Machine-learning estimates for known or invented materials:

When trigonal Ag2 F6 Mn1 (P-3m1, no. 164) is calculated with ML-HSE06, the electronic contribution to the dielectric constant is 3.21.
When SrSi4O9 (P-6c2) is calculated with ML-HSE06, the electronic contribution to the dielectric constant is 2.66.
When monoclinic Ac1 B1 Ba1 S4 (P2<sub>1</sub>/m, no. 11) is calculated with ML-r2SCAN, the r2SCAN electronic dielectric constant is 5.26.
We ran ML-r2SCAN on monoclinic Ag1 Ca6 K10 O20 Rh3 (C2, no. 5) and found that its r2SCAN electronic dielectric constant is 5.71.